Surrogate-model predictions for real and hypothetical materials:

compound & space group & case & functional & remark & result \\
\hline
Sr4Nb2O9 & P63/m & W on Nb's site & ML-HSE06 hybrid DFT & further charges may be stable & trap level E$_{t}$ − E$_{v}$ (+/0) 4.02 eV \\
bilayer GaAs & - & - & ML-r2SCAN+rVV10 & this method failed a lab check & work of separation 0.336 J/m2 \\
LaAu4Al & Cmmm & - & ML-r2SCAN meta-GGA & - & plasma frequency ω$_{p}$ 5.30 eV \\
Se in Cu at 400 K & - & - & ML-r2SCAN meta-GGA & - & free energy of solute segregation to grain boundaries -0.86 eV \\
La$_{2}$AsSe & R-3m & (10-14) face & ML-r2SCAN+rVV10 & - & surface energy 0.76 J/m2 \\
Cs2Hg2TeS2 & Amm2 & - & ML-r2SCAN+rVV10 & - & incompressibility 16.9 GPa \\
V2O5 & Cmcm & interstitial Li & ML-HSE06 hybrid DFT & further charges may be stable & trap level E$_{t}$ − E$_{v}$ (+/0) 2.97 eV \\
BaSrZnCdO$_{4}$ & P2$_{1}$ & - & ML-r2SCANh & - & ε$_{inf}$ 3.82 \\
Ru & Pm-3n & dilute Sn solute & ML-r2SCAN meta-GGA & - & ΔH$_{sol}$ (elemental solute reference) 0.54 eV \\
MnTc2F12 & P-1 & (100) surface, from the bulk band edges & ML-r2SCAN+U+rVV10 & - & ionization potential 8.26 eV \\
RbTlRhMo$_{2}$O$_{3}$(PO$_{4}$)$_{3}$ & P2$_{1}$/m & - & ML-r2SCAN+U & - & formation energy per atom -2.10 eV atom⁻¹ \\
amorphous Ta59Hf21Nb20 oxide & - & - & ML-r2SCAN meta-GGA & a learned potential made the glass & static dielectric constant ε$_{0}$ 18.9 \\
Sn2TeO & R32 & - & ML-r2SCAN meta-GGA & - & G 12.7 GPa \\
SrZn2MoN4 & P212121 & (011) surface & ML-r2SCAN meta-GGA & - & surface energy 0.99 J/m2 \\
Bi(0001)/M′-fergusonite-type YTaO$_{4}$(010) & - & - & ML-r2SCAN+rVV10 & this method failed a lab check & work of separation 0.31 J/m2 \\
Zr2VFe3 & P63/mmc & (10-10) surface & ML-r2SCAN meta-GGA & - & vacuum work function 3.63 eV \\
melt-quenched amorphous B$_{0.552}$C$_{0.448}$:H (13 at.% H, ρ = 2.375 g/cm³) & - & - & ML-r2SCAN+rVV10 & a learned potential made the glass & formation energy E$_{f}$ 0.32 eV atom⁻¹ \\
holmium scandium silicide (HoScSi) & P6$_{3}$/mmc & - & ML-r2SCAN meta-GGA & - & incompressibility 78 GPa \\
strontium calcium tin telluride (SrCa$_{2}$Sn$_{3}$Te$_{6}$) & C2/m & - & ML-HSE06 hybrid DFT & - & estimated band gap 1.59 eV \\
cubic InP(110) on top of rhombohedral Tl$_{2}$O(0001) & - & - & ML-r2SCAN+rVV10 with HSE06 band edges & - & VBO (InP − Tl$_{2}$O) -0.04 eV \\
Co2P2O7 & C2/m & at 300 K & ML-r2SCAN meta-GGA & - & isotopically pure lattice thermal conductivity 3.4 W m-1 K-1 \\
Pd(111) on Sb2O3(100) (valentinite structure) & - & - & ML-r2SCAN+rVV10 with HSE06 band edges & - & φ$_{Bn}$ 1.61 eV \\
barium beryllium nitride (Ba$_{2}$BeN$_{2}$) & I4/mmm & - & ML-r2SCAN meta-GGA & - & formation energy per atom -0.86 eV atom⁻¹ \\
AsTe$_{2}$ & C2 & (1 1 0) face & an ML model of the study of adsorption in HSE06 (starting from r2SCAN's structures) & - & E$_{ad}$ of H using HSE06 0.46 eV \\